{"formula": "Mg₂Si₁₆Os₃Rh₁₁", "sg": "Im3̄m, cubic", "xc": "ML-DFT (r2SCAN)", "room-temperature resistivity [uOhm cm]": 42.2}